Approximate values: calculated results with some random noise added.

The approximate DFT-r2SCAN data give the binding energy (positive if they attract) (La_Hf(-1) + H_i(-1) → La_Hf–H_i(-2)) for La on Hf's site next to interstitial H in HfSiO4 (I41/amd) as 0.30 eV.
For the top of the highest hop in which the guest moves of V_As-mediated P_As diffusion in zinc-blende boron monoarsenide (F-43m, q = -1, unpaired electrons: 2) (remark: In r2SCAN the search met a form with two or more host atoms on other elements' sites, 4.1 eV under the path's top), approximate DFT-HSE06 yields 6.51 eV.
The segregation energy from the bulk for the P-doped a-Ti0.50Si0.50/Si contact (sample 6, dopant on Si site 10 in the film, coordination 4 Ti + 4 Si), according to approximate HSE06 + spin-orbit coupling, is -0.80 eV.
Here the segregation energy per defect for a Σ19(331) grain boundary in Rh with substitutional F at the loose site is given by approximate r2SCAN (Ansatz, on a learned potential's structure, mesh ang: 32) as -2.55 eV.
The approximate DFT-HSE06 prediction for the binding energy (positive if they attract) (Fermi level at the conduction band's bottom) of Ti at the Zr position next to a vacancy on the Zr sublattice in m-zirconium(IV) oxide (remark: some electrons of Ti_Zr–v_Zr(-5) may be the host's own; Ti_Zr–v_Zr(-5) may not be converged; Ti_Zr–v_Zr can rearrange into a lower defect; v_Zr can rearrange into a lower defect) is about -0.80 eV.
For a system consisting of Sc replacing Ga or In at the interface of In0.25Ga0.75As grown on GaAs(001) (2D concentration of 1.56×10¹⁴ atoms per cm²), the approximate DFT-r2SCAN partition energy (inside In0.25Ga0.75As less inside GaAs) is -0.4 eV.
The approximate DFT-r2SCAN value of the migration barrier (along [0 0 1]) for P diffusing interstitially in β-trisilicon tetranitride (P63/m, q = -1) is about 0.96 eV.
[approximate r2SCAN+rVV10 with HSE06 band edges] The conduction offset (film less substrate) for a cubic GaAs(111)B/wurtz-stannite Cu2HgSiSe4(010) junction is 1.3 eV.
The approximate DFT-HSE06 functional places the binding energy (positive if they attract) (between neutral defects) for C at the O position next to an interstitial F atom in quartz (silicon(IV) oxide) (P3221) (remark: C_O–F_i can rearrange into a lower defect; F_i can rearrange into a lower defect) at about 4.1 eV.
Property: binding energy (positive if they attract) (C_O(+6) + W_Hf(+2) → C_O–W_Hf(+8)); system: C on O's site next to W on Hf's site in monoclinic HfO2 (P21/c) (remark: the host may rearrange around C_O–W_Hf(+8); C_O–W_Hf(+8) may not be converged; C_O–W_Hf can rearrange into a lower defect; the host may rearrange around C_O(+6); C_O(+6) may not be converged); approximate PBE0 value: -2.1 eV.
The transition level above valence band (+2/0) for B on Mg's site next to Ga on Mg's site in MgO (Fm-3m), according to approximate DFT-r2SCAN, is 4.58 eV.
For Se for Si in plane 3 (site 2, with 1 Ge and 3 Si as neighbours) at a contact of amorphous Ti0.33(Si,Ge)0.67 on Si0.5Ge0.5, sample 4, approximate HSE06 (VASP, unrelaxed) gives the shift of the electron barrier as -0.45 eV.
We report the approximate DFT-HSE06 binding energy (positive if they attract) (between neutral defects) for C on As's site next to S on As's site in zinc-blende GaAs (F-43m) as about 1.6 eV.
[approximate r2SCAN+rVV10] The work of separation for the Ta2O5(111)/Ir(001) interface (remark: this method failed a lab check: a work of adhesion's change between two substrates) is about 1.33 J/m².
